ML estimates

When the amorphous Ca0.9Si0.1O1.1/4H-SiC heterojunction is calculated with ML-r2SCAN with hybrid band edges (remark: a learned potential made the glass; this method failed a lab check), the electron barrier is -0.25 eV.
We ran ML-HSE06 on monoclinic Ta4La6Sr5O24 [C2/c, no. 15] and found that its predicted band gap is 5.16 eV.
We ran ML-r2SCAN on cubic N2ZrGa [Fm-3m, no. 225] and found that its plasma frequency is 6.18 eV.
When BiCd2SbO6 [P21] is calculated with ML-r2SCAN, the bulk modulus is 128 GPa.
When AlInP2(100) [zincblende (110)]/As2S3(010) is calculated with ML-r2SCAN+rVV10 with HSE06 band edges, the valence offset (film less substrate) is 0.69 eV.
We ran ML-r2SCAN on a dilute Ir solute in Ni [Fm-3m] and found that its heat of solution from its element is 0.13 eV.
When the Li–S antisite pair in monoclinic U2Tl2LiS6 [C2/m, no. 12] (charge: 0) is calculated with ML-r2SCAN+rVV10, the energy to exchange two nearby atoms is 2.34 eV.
We ran ML-r2SCAN on orthorhombic InSc2B9O18 [Ibam, no. 72] and found that its hole mass is 4.4 m_e.
When amorphous hafnium aluminum yttrium oxide (Al/(Hf+Al+Y) = 0.33, Y/(Hf+Al+Y) = 0.1) is calculated with ML-r2SCAN+rVV10 (remark: a learned potential made the glass), the Young's modulus is 149 GPa.
When the Pd(111)/HfC(001) interface is calculated with ML-r2SCAN+rVV10 (remark: this method failed a lab check), the work of separation is 3.27 J/m².
When triclinic Y9Tb2LaN12 [P-1, no. 2] is calculated with ML-r2SCAN (remark: 4f levels left out), the predicted band gap is 0.54 eV.
When the (001) surface of Sr3Ti2GaBiO10 [P21] (from the bulk band edges) is calculated with ML-HSE06, the ionization energy is 5.66 eV.